Estimates, from a fitted model

compound | ML-estimated band gap [electronvolts]
copper gallium indium selenide (CuGa0.94In0.06Se2): 1.62
AgErS2: 2.50
tin lead selenide (Sn0.85Pb0.15Se): 0.47
YCuTeO: 2.16
Ba2AsFeO6: 2.20
Ag2Si2Hg3S8: 2.34
silver cadmium gallium selenide (AgCd2GaSe4): 1.44
Cu0.4K0.1GeCd1.75S4: 2.22
Au2S2O7: 2.87
cesium zinc gallium sulfide (Cs2ZnGa2S5): 3.76
CdGa2Se2.93Te1.07: 2.18
Mg1.96In0.04Sn intermetallic: 0.41
KAl0.33In0.67S2O8: 5.54
CsLuTe3O8: 3.52
strontium manganese copper oxide (Sr0.97Mn0.03Cu2O2): 3.12
CsSrAsSe4: 1.97
CsSn0.85Ge0.15Br3: 1.85
SrMo2As2O12: 3.04
cesium rubidium thulium sulfide (Cs0.2Rb0.8TmS2): 3.87
cobalt indium oxide (Co2.9In0.1O4): 1.46
Co0.05Zn0.95I2O6: 3.46
cadmium iron sulfide (Cd0.6Fe0.4S): 1.79
GeSrZn0.7Mg0.3P2: 1.23
KLaTcS4: 1.31
calcium nickel tantalum sulfide (Ca3NiTa2S9): 1.16
Sr5Y2Ga2TeSe10: 2.14
In4P6Se13.5S4.5: 2.20
BaNa2GeSe3S: 2.89
RbGdGeSe4: 2.36
aluminum bismuth sulfide (Al4Bi3S10): 1.72
rubidium tin magnesium telluride (Rb2SnMgTe4): 1.42
Rb3Pr3Ga2PdS10: 2.16